Estimates, from a fitted model

# ML-estimated stiffness coefficient C33 [GPa]; ML-estimated bulk modulus K [GPa]
tetragonal Ba0.9Sr0.1IF (P4/nmm): 34.5 35.0
Ti3N4: 462 252
Mn2BH7: 76 39.3
B10Ga4Gd3Ni29: 305 187
tetragonal BN3 (I4/mcm): 62 28.7
Cu2I2O5: 75 41.4
NiHCCl4: 28.4 14.9
KC3: 43.7 26.6
Dy0.95Y0.05: 76 41.2
Ti0.8Sn0.2: 203 113
hexagonal Mg0.056Hf0.0532Zr0.0028Al0.888N (P63mc): 331 190
AgK3O7Pb2S: 72 32.3
Zr0.9Ce0.1O2: 259 163